Surrogate-model predictions

We ran surrogate r²SCAN+rVV10 on CuAl (10-1) on a FeP2 (010) substrate (remark: this method failed a lab check: work of separation) and found that its separation work is 2.26 J m⁻².
When ZrTe2 (0001) on a PdGe (111) substrate is calculated with surrogate r²SCAN+rVV10, the separation work is 0.95 J m⁻².
We ran surrogate r²SCAN+rVV10 on Ni3N (11-21) on a Hf (10-11) substrate and found that its separation work is 5.94 J m⁻².
We ran surrogate r²SCAN+rVV10 on P-3m1 SrMg2As2(0001) on P312 SrGeTeO6(11-22) and found that its separation work is 1.55 J m⁻².
When Fd-3m LaRh2(100) on P42/nmc ZrO2(100) is calculated with surrogate r²SCAN+rVV10 (remark: this method failed a lab check: work of separation), the separation work is 1.91 J m⁻².
When the Rh (111)/LaInO3 (100) interface is calculated with surrogate r²SCAN+rVV10 (remark: this method failed a lab check: a work of adhesion's change between two substrates), the ideal work of separation (W_sep) is 1.87 J m⁻².
We ran surrogate r²SCAN+rVV10 on P-6m2 TaN(11-20) on R-3m PdCoO2(01-15) and found that its separation work is 3.74 J m⁻².
When Fd-3m LaPt2(111) on P42/mnm TiO2(101) is calculated with surrogate r²SCAN+rVV10 (remark: this method failed a lab check: work of separation), the separation work is 3.07 J m⁻².
When R-3m LiPb(01-12) on P-3m1 La2O3(01-11) is calculated with surrogate r²SCAN+rVV10 (remark: this method failed a lab check: work of separation), the separation work is 0.65 J m⁻².
When Pd (100) on a Li (110) substrate is calculated with surrogate r²SCAN+rVV10, the separation work is 3.38 J m⁻².
We ran surrogate r²SCAN+rVV10 on RuAl(110) on PdCoO2(01−12) (delafossite structure) (remark: this method has passed no lab check, and failed one on pairs that react) and found that its ideal work of separation (W_sep) is 2.81 J m⁻².
When LaRh (001) on a CaMg2As2 (0001) substrate is calculated with surrogate r²SCAN+rVV10 (remark: this method failed a lab check: work of separation), the separation work is 1.48 J m⁻².
When the Hf (0001)/ZrC (110) interface is calculated with surrogate r²SCAN+rVV10 (remark: this method has passed no lab check, and failed one on pairs that react), the ideal work of separation (W_sep) is 4.55 J m⁻².
When Bi2Al4O9 (010) on an AlAs (110) substrate is calculated with surrogate r²SCAN+rVV10, the separation work is 0.81 J m⁻².
We ran surrogate r²SCAN+rVV10 on Ni3Ge (111) on an AuSn (0001) substrate and found that its separation work is 2.48 J m⁻².
We ran surrogate r²SCAN+rVV10 on ZrMo2 (111) on a MgAg (100) substrate and found that its separation work is 3.1 J m⁻².
When P6/mmm LaGa2(10-12) on P-6m2 TaN(10-10) is calculated with surrogate r²SCAN+rVV10, the separation work is 1.72 J m⁻².
We ran surrogate r²SCAN+rVV10 on Pm-3m NbO(100) on Pnnm CaCl2(100) (remark: this method failed a lab check: work of separation) and found that its separation work is 0.85 J m⁻².
When ScB12 (100) on a BaAg5 (11-21) substrate is calculated with surrogate r²SCAN+rVV10, the separation work is 1.96 J m⁻².
When P4/mmm NbRu(110) on I4/mmm TiAl3(101) is calculated with surrogate r²SCAN+rVV10, the separation work is 4.13 J m⁻².
When Fm-3m ErAs(100) on Fm-3m ThO2(110) is calculated with surrogate r²SCAN+rVV10 (remark: this method failed a lab check: work of separation), the separation work is 0.97 J m⁻².
We ran surrogate r²SCAN+rVV10 on MgBr2 (0001) on a KErS2 (0001) substrate and found that its separation work is 0.19 J m⁻².
When P63/mmc Nb2AlC(0001) on P63mc BeO(0001)A is calculated with surrogate r²SCAN+rVV10 (remark: this method failed a lab check: work of separation), the separation work is 2.99 J m⁻².
We ran surrogate r²SCAN+rVV10 on Zr (10-11) on a TaIrTe4 (001) substrate and found that its separation work is 1.91 J m⁻².
When Cu (110) on a Te (10-10) substrate is calculated with surrogate r²SCAN+rVV10 (remark: this method failed a lab check: work of separation), the separation work is 1.79 J m⁻².
We ran surrogate r²SCAN+rVV10 on the Hf (0001)/Zr-ended SrZrO3 (010) interface (remark: this method failed a lab check: a work of adhesion's change between two substrates) and found that its ideal work of separation (W_sep) is 2.03 J m⁻².
When the Ca (001)/ε-TaN-structured TaN (10−11) interface is calculated with surrogate r²SCAN+rVV10 (remark: this method has passed no lab check, and failed one on pairs that react), the ideal work of separation (W_sep) is 2.21 J m⁻².
We ran surrogate r²SCAN+rVV10 on Fm-3m Au(100) on I4/mmm Mn3Ga(001) and found that its separation work is 3.4 J m⁻².
We ran surrogate r²SCAN+rVV10 on YSF (10-10) on a K2Te (110) substrate and found that its separation work is 0.62 J m⁻².
We ran surrogate r²SCAN+rVV10 on ErMg (100) on a K3OI (100) substrate (remark: this method failed a lab check: work of separation) and found that its separation work is 1.53 J m⁻².
We ran surrogate r²SCAN+rVV10 on YbSi2 (10-11) on an Ac (111) substrate and found that its separation work is 1.89 J m⁻².
We ran surrogate r²SCAN+rVV10 on NbSb2 (20-1) on a Cd (10-10) substrate and found that its separation work is 1.12 J m⁻².